Values estimated by a neural network for known or invented materials (not simulated directly).

| crystal | space group | method | distance to the next valence band of its spin [eV] |
|---|---|---|---|
| Pb2FeF6 | #12 | ML-r²SCAN | 1.643 |
| ZnFeIn4S8 | Cm | ML-r²SCAN+rVV10 | 1.099 |
| In2NiCl6F2 | #12 | ML-r²SCAN | 0.032 |
| Zn10Fe5As4P6O40 | #2 | ML-r²SCAN+U | 0.088 |
| Sr2MnWO6 | #14 | ML-r²SCAN+U | 0.001 |
| Ba4SrCa2MnP4Se16 | #63 | ML-r²SCAN+rVV10 | 0.012 |
| SrEu(OH)2Cl2 | P3m1 | ML-r²SCAN | 0.002 |
| SrMnOS | #36 | ML-r²SCAN | 0.004 |
| RaNiF4 | #140 | ML-r²SCAN+U | 0.005 |
| K3Na2PuHg2F15 | #2 | ML-r²SCAN | 0.269 |
| NaZr2VF11 | #12 | ML-r²SCAN+U+rVV10 | 0.008 |
| La2CoF8 | #12 | ML-r²SCAN+U | 0.105 |
| PbMnCl6 | #15 | ML-r²SCAN+U+rVV10 | 0.025 |
| Cs3CoSiO4(CO3) | #11 | ML-r²SCAN+U | 0.004 |
| NaCoGaF6 | #102 | ML-r²SCAN+U | 0.000 |
| In7Mo2As3Se6S3 | P1 | ML-r²SCAN | 0.077 |
| B12H10CuN6Se2 | #15 | ML-r²SCAN+rVV10 | 0.034 |
| BaLa2FeO6 | P-1 | ML-r²SCAN+U | 0.072 |
| Cs3Cr(PO4)2 | #7 | ML-r²SCAN+U | 0.005 |
| TlNpNbO6 | C2 | ML-r²SCAN | 0.444 |
| CrTeCl4 | Pmn21 | ML-r²SCAN+U | 0.003 |
| NaCu2AsSe4 | #121 | ML-r²SCAN+rVV10 | 0.068 |
| K2TbUI8 | P2/m | ML-r²SCAN+U | 0.009 |
| RbPu2F7 | #65 | ML-r²SCAN | 0.007 |